According to ML-r2SCAN+rVV10, cubic RuAl(100) on rhombohedral Bi₂Te₂S(0001) has an interface dipole potential of 0.04 eV.
At the ML-r2SCAN with HSE06 band edges level, the point defect C_Sn in cubic hafnium nickel stannide (HfNiSn) [F4̄3m] (in the growth limit that most favours this defect) (remark: further charges may be stable) shows a formation energy in the +1 charge state with the Fermi level at the valence band maximum of 5.19 eV.
According to ML-HSE06 with spin–orbit coupling, In0.5625Al0.4375As/Al0.9375Ga0.0625As0.0625Sb0.9375 on AlSb(001) has an estimated bandgap of Al₀.₉₃₇₅Ga₀.₀₆₂₅As₀.₀₆₂₅Sb₀.₉₃₇₅ of 1.47 eV.
At the ML-r2SCAN+rVV10 level, Ta(110) on Li2SiO3(100) (lithium metasilicate structure) shows an interface spacing of 2.35 angstrom.